Si3H3NOS2 in P21/c
functional: ML-r2SCAN+rVV10
gap to the next-higher conduction band: 0.04 eV

monoclinic KCrUO₆(NO₃) in P2₁/c
functional: ML-r²SCAN
gap to the next-higher conduction band: 0.00 eV